| Formula | Symmetry | System | Theory | Remark | Result |
|---|---|---|---|---|---|
| Pnma SnS(100) on Fd-3m C(111) | - | - | ML-r²SCAN+rVV10 with HSE06 band edges | - | conduction band offset ΔE_c (positive if lower in the substrate) -3.4 eV |
| U2NaCs3S6 | C2/m, monoclinic | - | ML-r²SCAN+rVV10 | - | crystal binding energy relative to isolated atoms 4.5 eV atom⁻¹ |
| YSeO3F | P21/m, monoclinic | F antisite on the O site | ML-HSE06 | further charges may be stable | trap depth E_c − E_t (0/−) 2.3 eV |
| In6SmSi4O13 | I41/amd, tetragonal | - | ML-r²SCAN | - | N(E_F) 0.08 per eV per atom |
| In6Nb4La | I-42m, tetragonal | - | ML-r²SCAN | - | absorptive part ε_2 of the interband dielectric function averaged from 800 to 2500 nm 33 |
| Al2La3Si2 | Immm, orthorhombic | - | ML-r²SCAN | - | real part of the relative permittivity at 633 nm 6 |
| YRuO3 | Pnma | - | ML-r²SCAN | - | phonon free energy F_ph(600 K) -48 meV/atom |
| Zr4ZnC3 | P63/mmc | - | ML-r²SCAN | - | position of the lowest plasmon resonance 16 eV |
| MoRbFrS4 | I4mm, tetragonal | - | ML-r²SCAN | - | energy difference between the first and second conduction bands 0.2 eV |
| CrRa2O5 | C222, orthorhombic | - | ML-r²SCAN shifted to the HSE06 gap | - | refractive index at 589 nm for light polarized along c 2.2 |
| Yb2CaO4 | Fd-3m, cubic | - | ML-r²SCAN, of the electrons alone, at long wavelengths | - | Δn 0.01 |
| PbZr9C3Cl2 | Cm, monoclinic | - | ML-r²SCAN | - | second-order elastic constant C66 66 GPa |
| SrSi4O9 | P321 | - | ML-r²SCAN | - | electronic zero-frequency reflectivity R(0) 0.065 |
| Al7ScCs24F48 | Cmce, orthorhombic | - | ML-HSE06 | - | estimated minimum direct band gap 7.6 eV |
| La2Ti9BiPt5 | R-3m | - | ML-HSE06 | - | estimated band-gap energy (incl. SOC) 0.0 eV |
| PuCs2Te3O12 | R-3m, rhombohedral | - | ML-HSE06 | - | estimated band-gap energy (incl. SOC) 2.6 eV |